Predictions of a model fitted to DFT for known or invented materials.

We ran ML-r2SCAN on Al₂BiErO₆ [C2/c] and found that its effective mass of a hole (m*h) is 2.71 mₑ. We ran ML-r²SCAN+D4, from the Fermi surface on TiY [P4/nmm] and found that its average plasma frequency is 2.54 eV. We ran ML-r2SCAN on K₄O₁₂PbU₃ [Im-3m] and found that its optical dielectric constant is 4.53. We ran ML-r2SCAN on a-SiO₂/a-HfO₂ (Pm oxide layer, 10.9×10¹⁴ cations cm⁻²) (remark: a learned potential made the glass; this method failed a lab check; the HfO2 is largely crystalline) and found that its ΔVt is -0.546 V. We ran ML-r2SCAN on the Ru host with Te solute at T = 800 K and found that its GB segregation free energy is -1.00 eV. When AlF₃ [P4₁2₁2] is calculated with ML-r2SCAN, the optical dielectric constant is 1.89. We ran ML-r2SCAN on Cs₃Hf₂KO₆ [Pmc2₁] and found that its estimated Eg is 4.14 eV. We ran ML-r2SCAN on the HfMgN₃Sc(100) surface [C2/m] and found that its ionisation energy is 3.97 eV. When the junction between InP₀.₆₈₇₅Sb₀.₃₁₂₅ and In₀.₈₇₅Al₀.₁₂₅As, strained to In₀.₄₁Al₀.₅₉As (001) is calculated with ML-HSE06+SOC (remark: this method failed a lab check), the conduction band discontinuity ΔEc (positive if higher in In₀.₈₇₅Al₀.₁₂₅As) is -0.24 eV. When the (011) surface of MgGa [Pnma] is calculated with ML-LDA, the vacuum work function is 3.87 eV. When P63/mmc Al5C3N(0001) on Pa-3 RuS2(100) is calculated with ML-r²SCAN+rVV10 with HSE06 band edges, the valence band discontinuity ΔEv (positive if higher in Al₅C₃N) is 0.80 eV. We ran ML-r2SCAN on Cr₃GaMg₃Ni₉O₂ [P-3m1] and found that its average linear thermal expansion coefficient at 300 K is 12.1 ppm/K. We ran ML-r2SCAN on B₁₂Nb [Fm-3m] and found that its compression modulus is 252 GPa. We ran ML-r2SCAN on CeCuS₂ [P2₁/c] (remark: without LO-TO splitting) and found that its highest optical phonon frequency at Γ is 308 cm⁻¹. We ran ML-r2SCAN on Fe₂Mo₃W₃Zr₄ [R-3m] and found that its compression modulus is 186 GPa. We ran ML-HSE06 on Ge₂NaO₁₀Ti₂Y [C2] and found that its optical dielectric constant is 3.81. When monolayer PtS2 on Nb(100) is calculated with ML-r²SCAN+rVV10, the unrelaxed separation energy per unit area is 6.28 J/m². We ran ML-r²SCAN+rVV10 on the AgBi₉Li₂₆(30-32) surface [P-62m] and found that its ionisation energy is 3.41 eV. When the La₉Mg₆N₅Y₅(310) surface [I-43m] is calculated with ML-r²SCAN+rVV10, the vacuum work function is 2.89 eV. When the junction between AlP₀.₆₈₇₅Sb₀.₃₁₂₅ and GaAs₀.₉₃₇₅Sb₀.₀₆₂₅, strained to GaAs (110) is calculated with ML-HSE06+SOC (remark: this method failed a lab check), the conduction band discontinuity ΔEc (positive if higher in GaAs₀.₉₃₇₅Sb₀.₀₆₂₅) is 0.09 eV. We ran ML-DD-RSH-CAM on a Zn dopant on an Al site (Zn_Al) in AlAs₂Ga [Pmc2₁] (remark: further charges may be stable) and found that its charge-state transition level (0/-) referenced to the VBM is 0.02 eV. When KNO₃(11-20) on top of Cu₂ZnGeTe₄(001) is calculated with ML-r²SCAN+rVV10 with HSE06 band edges, the valence band discontinuity ΔEv (positive if higher in KNO₃) is -3.66 eV. When F₆N₆NiPr₆Ti [P-3] is calculated with ML-r²SCAN+rVV10, the formation energy is -2.65 eV per atom. We ran ML-r2SCAN on CoK₄O₄ [C2/m] and found that its conduction-band effective mass is 25.1 mₑ.